formula	method	remark	n-type Schottky barrier [eV]
ML MoSi$_{2}$N$_{4}$/IrO$_{2}$(110)	ML-r2SCAN+rVV10 with HSE06 band edges	this method failed a lab check	1.63
ML PtTe$_{2}$/Pd(100)	ML-r2SCAN+rVV10 with HSE06 band edges	this method failed a lab check	1.01
ML GaSe/NbSe$_{2}$	ML-r2SCAN+rVV10 with HSE06 band edges	this method failed a lab check	2.16
ML BiOI/In(001)	ML-r2SCAN+rVV10 with HSE06 band edges	this method failed a lab check	-0.42
ML PtTe$_{2}$/Nb(110)	ML-r2SCAN+rVV10 with HSE06 band edges	this method failed a lab check	1.03
monolayer Sb2Te3 on As(0001)	ML-r2SCAN+rVV10 with HSE06 band edges	this method failed a lab check	-0.11
ML Bi$_{2}$Se$_{3}$/TiTe$_{2}$	ML-r2SCAN+rVV10 with HSE06 band edges	this method failed a lab check	-0.37
monolayer InSe on Pd(111)	ML-r2SCAN+rVV10 with HSE06 band edges	this method failed a lab check	0.65
ML PdSe$_{2}$/NbN(100)	ML-r2SCAN+rVV10 with HSE06 band edges	this method failed a lab check	0.85
ML HfS$_{2}$/Ta$_{2}$Se	ML-r2SCAN+rVV10 with HSE06 band edges	this method failed a lab check	0.23
monolayer PtTe2 on Os(0001)	ML-r2SCAN+rVV10 with HSE06 band edges	this method failed a lab check	1.02
ML MoS$_{2}$/Fe(100)	ML-r2SCAN+rVV10 with HSE06 band edges	this method failed a lab check	0.55
ML MoSe$_{2}$/ZrSiSe	ML-r2SCAN+rVV10 with HSE06 band edges	this method failed a lab check	1.19
ML BiOI/As(0001)	ML-r2SCAN+rVV10 with HSE06 band edges	this method failed a lab check	-0.18
ML MoSi$_{2}$N$_{4}$/Pt$_{3}$Sn(111)	ML-r2SCAN+rVV10 with HSE06 band edges	this method failed a lab check	0.95